Q: What does ML-HSE06 with spin–orbit coupling give for the Zn$_{0.375}$Cd$_{0.625}$Se/ZnS$_{0.0625}$Se$_{0.4375}$Te$_{0.5}$ heterojunction, coherently strained to (001)-oriented GaAs (remark: this method failed a lab check)?
A: The valence-band edge of Zn$_{0.375}$Cd$_{0.625}$Se above that of ZnS$_{0.0625}$Se$_{0.4375}$Te$_{0.5}$ is -0.55 eV.

Task: estimate the ML-HSE06 with spin–orbit coupling result for Al0.0625Ga0.9375As0.4375Sb0.5625/In0.25Al0.1875Ga0.5625As on AlAs0.125Sb0.875(001) (remark: this method failed a lab check).
Answer: valence-band edge of Al$_{0.0625}$Ga$_{0.9375}$As$_{0.4375}$Sb$_{0.5625}$ above that of In$_{0.25}$Al$_{0.1875}$Ga$_{0.5625}$As 0.29 eV

Q: What does ML-HSE06 with spin–orbit coupling give for AlSb/In0.75Al0.25As0.25P0.75 on In0.625Al0.375As(001) (remark: this method failed a lab check)?
A: The valence-band edge of AlSb above that of In$_{0.75}$Al$_{0.25}$As$_{0.25}$P$_{0.75}$ is 0.78 eV.

Q: What does ML-HSE06 with spin–orbit coupling give for In0.4375Ga0.5625As0.8125P0.1875/In0.0625Al0.6875Ga0.25As0.5625Sb0.4375 on InP(001) (remark: this method failed a lab check)?
A: The valence-band edge of In$_{0.4375}$Ga$_{0.5625}$As$_{0.8125}$P$_{0.1875}$ above that of In$_{0.0625}$Al$_{0.6875}$Ga$_{0.25}$As$_{0.5625}$Sb$_{0.4375}$ is -0.08 eV.

Task: estimate the ML-HSE06 with spin–orbit coupling result for the Al$_{0.3125}$Ga$_{0.6875}$As/Zn$_{0.8125}$Cd$_{0.1875}$S$_{0.75}$Te$_{0.25}$ heterojunction, coherently strained to (001)-oriented GaAs (remark: this method failed a lab check).
Answer: valence-band edge of Al$_{0.3125}$Ga$_{0.6875}$As above that of Zn$_{0.8125}$Cd$_{0.1875}$S$_{0.75}$Te$_{0.25}$ 0.57 eV

Q: What does ML-HSE06 with spin–orbit coupling give for the In$_{0.25}$Ga$_{0.75}$As/Hg$_{0.3125}$Zn$_{0.6875}$S heterojunction, coherently strained to (110)-oriented Ge (remark: this method failed a lab check)?
A: The valence-band edge of In$_{0.25}$Ga$_{0.75}$As above that of Hg$_{0.3125}$Zn$_{0.6875}$S is 1.24 eV.

Task: estimate the ML-HSE06 with spin–orbit coupling result for the In$_{0.1875}$Ga$_{0.8125}$Sb/In$_{0.9375}$Al$_{0.0625}$As$_{0.875}$Sb$_{0.125}$ heterojunction, coherently strained to (001)-oriented InP (remark: this method failed a lab check).
Answer: valence-band edge of In$_{0.1875}$Ga$_{0.8125}$Sb above that of In$_{0.9375}$Al$_{0.0625}$As$_{0.875}$Sb$_{0.125}$ 0.65 eV

Task: estimate the ML-HSE06 with spin–orbit coupling result for the InAs$_{0.4375}$P$_{0.5625}$/In$_{0.875}$Al$_{0.125}$As$_{0.5625}$P$_{0.4375}$ heterojunction, coherently strained to (001)-oriented GaAs (remark: this method failed a lab check).
Answer: valence-band edge of InAs$_{0.4375}$P$_{0.5625}$ above that of In$_{0.875}$Al$_{0.125}$As$_{0.5625}$P$_{0.4375}$ 0.03 eV

Task: estimate the ML-HSE06 with spin–orbit coupling result for the InSb/In$_{0.625}$Al$_{0.3125}$Ga$_{0.0625}$As$_{0.8125}$Sb$_{0.1875}$ heterojunction, coherently strained to (001)-oriented In$_{0.375}$Al$_{0.625}$As (remark: this method failed a lab check).
Answer: valence-band edge of InSb above that of In$_{0.625}$Al$_{0.3125}$Ga$_{0.0625}$As$_{0.8125}$Sb$_{0.1875}$ 1.06 eV

Task: estimate the ML-HSE06 with spin–orbit coupling result for the In$_{0.5}$Ga$_{0.5}$As$_{0.875}$Sb$_{0.125}$/Ge heterojunction, coherently strained to (110)-oriented InAs (remark: this method failed a lab check).
Answer: valence-band edge of In$_{0.5}$Ga$_{0.5}$As$_{0.875}$Sb$_{0.125}$ above that of Ge -0.48 eV

Task: estimate the ML-HSE06 with spin–orbit coupling result for the In$_{0.8125}$Al$_{0.1875}$As$_{0.1875}$P$_{0.8125}$/AlAs$_{0.4375}$Sb$_{0.5625}$ heterojunction, coherently strained to (001)-oriented GaSb (remark: this method failed a lab check).
Answer: valence-band edge of In$_{0.8125}$Al$_{0.1875}$As$_{0.1875}$P$_{0.8125}$ above that of AlAs$_{0.4375}$Sb$_{0.5625}$ -0.26 eV

Q: What does ML-HSE06 with spin–orbit coupling give for the Zn$_{0.5}$Cd$_{0.5}$Se/In$_{0.25}$Al$_{0.75}$P heterojunction, coherently strained to (001)-oriented GaP (remark: this method failed a lab check)?
A: The valence-band edge of Zn$_{0.5}$Cd$_{0.5}$Se above that of In$_{0.25}$Al$_{0.75}$P is 0.16 eV.

Q: What does ML-HSE06 with spin–orbit coupling give for the In$_{0.5}$Ga$_{0.5}$P/In$_{0.25}$Al$_{0.75}$As heterojunction, coherently strained to (110)-oriented In$_{0.4375}$Al$_{0.5625}$As (remark: this method failed a lab check)?
A: The valence-band edge of In$_{0.5}$Ga$_{0.5}$P above that of In$_{0.25}$Al$_{0.75}$As is 0.01 eV.

Task: estimate the ML-HSE06 with spin–orbit coupling result for Al0.8125Ga0.1875As0.0625Sb0.9375/In0.875Ga0.125As0.3125P0.6875 on InP(001) (remark: this method failed a lab check).
Answer: valence-band edge of Al$_{0.8125}$Ga$_{0.1875}$As$_{0.0625}$Sb$_{0.9375}$ above that of In$_{0.875}$Ga$_{0.125}$As$_{0.3125}$P$_{0.6875}$ 0.76 eV

Q: What does ML-HSE06 with spin–orbit coupling give for the Si$_{0.625}$Ge$_{0.375}$/Al$_{0.6875}$Ga$_{0.3125}$As$_{0.5}$Sb$_{0.5}$ heterojunction, coherently strained to (001)-oriented Si$_{0.75}$Ge$_{0.25}$ (remark: this method failed a lab check)?
A: The valence-band edge of Si$_{0.625}$Ge$_{0.375}$ above that of Al$_{0.6875}$Ga$_{0.3125}$As$_{0.5}$Sb$_{0.5}$ is -0.39 eV.

Q: What does ML-HSE06 with spin–orbit coupling give for In0.8125Al0.1875As/In0.5Al0.1875Ga0.3125As on In0.125Ga0.875Sb(110) (remark: this method failed a lab check)?
A: The valence-band edge of In$_{0.8125}$Al$_{0.1875}$As above that of In$_{0.5}$Al$_{0.1875}$Ga$_{0.3125}$As is -0.09 eV.